# Approximate values from a learned model for possibly hypothetical materials (not simulated directly)

With ML-HSE06, we obtain for GdBiO₃ (Pm3̄m, cubic) an εs of 69.
With ML-r2SCAN, we obtain for BaSnO₅ (R3̄c, rhombohedral) an εs of 10.0.
With ML-r2SCAN, we obtain for VY(SO₄)₂ (I4̄, tetragonal) an εs of 12.0.
Calculations on CrPO₄·H₂O (C2/c, monoclinic) with ML-r2SCAN+U and HSE06 yield an εs of 6.9.
Calculations on C5H12ClGaO (P21/c) with ML-r2SCANh yield an εs of 3.77.
Calculations on NaSr₃NbO₆ (R3̄c, rhombohedral) with ML-r2SCAN and HSE06 yield an εs of 17.3.
Calculations on Pb₃As₂O₈ (C2, monoclinic) with ML-HSE06 yield an εs of 27.7.
Calculations on CuAl(SeO₄)₂ (C2/m, monoclinic) with ML-r2SCAN yield an εs of 7.8.
Calculations on Na₇LiC₄N₈ (P1, triclinic) with ML-r2SCAN yield an εs of 6.8.
With ML-r2SCAN, we obtain for Cs4KTlTi2O7 (P21) an εs of 10.5.
Calculations on Be5Cr2Sn3Pt5O20 (P-1) with ML-r2SCANh yield an εs of 10.8.
Calculations on Li₂Zn₂Se₂O₅ (I4/mmm, tetragonal) with ML-HSE06 yield an εs of 8.2.
With ML-r2SCAN, we obtain for FeAsO4 (I41/amd) an εs of 18.0.
With ML-r2SCAN and r2SCAN+rVV10, we obtain for BaLaScTe2S2 (P1) an εs of 17.4.
With ML-r2SCAN and r2SCAN+rVV10, we obtain for Rb₂ZnU₃S₈ (I4̄2m, tetragonal) an εs of 14.3.
Calculations on NaGdTe₂ (R3̄m, rhombohedral) with ML-r2SCAN+rVV10 and HSE06 yield an εs of 13.8.
Calculations on Ba₂SrMgSi₂O₈ (P3̄m1, trigonal) with ML-r2SCAN yield an εs of 14.6.
With ML-r2SCANh, we obtain for Ag₂CdSiTe₄ (Fmm2, orthorhombic) an εs of 10.7.
With ML-r2SCAN and r2SCAN+rVV10, we obtain for ArBaSrCuAs (F4̄3m, cubic) an εs of 17.5.
Calculations on Gd6AlCl10 (P212121) with ML-r2SCAN+rVV10 and HSE06 yield an εs of 10.2.
With ML-r2SCAN and HSE06, we obtain for AcAlF₆ (R3̄, rhombohedral) an εs of 9.0.
With ML-r2SCAN+U and HSE06, we obtain for SrCo5Te4PtO17 (C2) an εs of 11.0.
With ML-r2SCAN and r2SCAN+rVV10, we obtain for SrSnI4 (C2/m) an εs of 14.8.
Calculations on Sr₃FeNbO₇ (I4mm, tetragonal) with ML-r2SCAN+U and PBEsol+U yield an εs of 51.3.
With ML-r2SCAN, we obtain for Rb₃LiPb₄ (Cmcm, orthorhombic) an εs of 15.9.
With ML-r2SCAN, we obtain for Ba₃ScRhO₆ (R3̄c, rhombohedral) an εs of 14.9.
With ML-r2SCAN+U and HSE06, we obtain for Mn3Cr4Ni9O24 (F222) an εs of 11.0.
Calculations on Gd₇LuGe₂Mo₈O₄₀ (I4₁/a, tetragonal) with ML-r2SCAN, with HSE06's ε∞ yield an εs of 14.2.
Calculations on GdScSiMoO₇ (Ama2, orthorhombic) with ML-r2SCAN yield an εs of 17.2.
With ML-r2SCAN and r2SCAN+rVV10, we obtain for UTm₂O₆ (C2/c, monoclinic) an εs of 17.8.
With ML-r2SCAN and r2SCAN+rVV10, we obtain for Sb2Sn3Te6 (R-3m) an εs of 204.
With ML-r2SCAN+U and HSE06, we obtain for Ag₂Co(H₂V₂O₇)₂·2H₂O (P1̄, triclinic) an εs of 9.2.